Estimates, from a fitted model

# ML-estimated formation energy [eV/atom]; ML-estimated volume per atom [Å³]
Mg1 Ni3 -0.16, 12.44
Ba1 Cl8 Na3 Y1 -2.47, 26.4
Br2 Cs1 H1 -1.34, 32.9
Br1 O1 -0.07, 22.1
BaPb2O5 -1.56, 15.59
Ce2 F6 Hf1 N2 -3.52, 14.03
Ba3CoDyO7Rh -2.58, 15.15
N3 Ni1 0.50, 10.43
Pt3 Ru1 (I4/mmm) 0.04, 14.66
ordered Rb0.5Li0.5H -0.33, 17.77
Co5 O15 V4 -1.96, 11.30
Co1 Hf1 Se4 Tl2 -0.76, 25.6
SrCe0.89Y0.11O2.975 -3.53, 15.58
Co1 In6 O12 Yb1 -2.09, 12.36
B2 K1 0.02, 16.28
F18 Na5 P2 Sc1 -3.23, 13.49